Surrogate-model predictions

- SiC (P63mc), As migration by the interstitial mechanism, 4H, charge +1: estimated r2SCAN migration barrier 2.28 eV